a Cs3OCl(10-11) slab (P6_3/mmc) was studied in ML-r2SCAN, where its specific surface energy equals 0.2 J m-2.

Within ML-r²SCAN+U, the (001) surface of RbNaMo2O4 (P21/m) is found to have a specific surface energy of 0.6 J m-2.

a CuAg3Si2(001) slab (Pmmm) was studied in ML-r2SCAN, where its specific surface energy equals 0.7 J m-2.

a C7H7NS5(10-1) slab (P2_1/c) was studied in ML-r²SCAN+rVV10, where its specific surface energy equals 0.1 J m-2.

Within ML-r2SCAN, a KSmSe2(10-14) slab (R-3m) is found to have a specific surface energy of 0.4 J m-2.

Within ML-r2SCAN, the (111) surface of Ti6PtSn (Pm-3) is found to have a specific surface energy of 2.0 J m-2.

a LiAl5Te8(001) slab (P-42m) was studied in ML-r²SCAN+rVV10, where its specific surface energy equals 0.3 J m-2.

Within ML-r2SCAN, the (201) surface of Zn3HgSi2O8 (C2) is found to have a specific surface energy of 0.8 J m-2.